Approximate values: calculated results with some random noise added.

Density functional theory with approximate HSE06 + spin-orbit coupling puts the band offset CBM(Hg0.3125Zn0.6875S0.5Se0.125Te0.375) − CBM(MgS0.4375Se0.375Te0.1875) for a MgS0.4375Se0.375Te0.1875/Hg0.3125Zn0.6875S0.5Se0.125Te0.375 heterostructure on a (001) InP substrate at -0.99 eV.
The predicted (0/-) acceptor level above the valence band for the (Hf_Al + S_N) complex in 2H-aluminum nitride (remark: at or just beyond a band edge in HSE06), using approximate PBE0, is about 6.36 eV.
As for hexagonal MgTe (11-20) with a hexagonal WN (0001) overlayer (remark: this method failed a lab check: a barrier's change between two metals on one substrate), the p-SBH with approximate r2SCAN+rVV10 with HSE06 band edges comes out at about 2.93 eV.
The entry for As_Ge at the a-Ti0.50Ge0.50/Ge contact (plane 3, site 1, 4 Ge neighbours, sample 2) records the approximate HSE06 + spin-orbit coupling segregation energy ΔE_seg vs. bulk as -0.71 eV.
Modelling La on Hf's site next to Sc on Hf's site in HfO2 (Pca21) with approximate PBE0, one finds that the association energy (La_Hf^{-} + Sc_Hf^{-} ⇌ (La_Hf–Sc_Hf)^{2-}, energy released on pairing) is -0.41 eV.
For the free energy change per solute atom on segregation from the bulk to grain boundaries for Hg in Ta at 450 K, the approximate r2SCAN value is -0.21 eV.
Note on the (Hf_Zr + Ti_Zr) complex in monoclinic zirconia (P21/c, #14): association energy (Fermi level in the middle of the gap, energy released on pairing) with approximate HSE06 is about 0.56 eV.
Within approximate r2SCAN, the segregation energy at the most favorable site for Bi in the Cu matrix (T = 600 K) comes to about -1.4 eV.
The approximate r2SCAN migration barrier in all three dimensions for H migration by the interstitial mechanism in GaAs (F-43m, zinc-blende, charge +1) is 0.4 eV.
